At the ML-r2SCAN level, K2CsBF6 (I422) (at 300 K) shows a 100 × τ_4ph⁻¹/τ_total⁻¹ for heat-carrying modes of 30.3.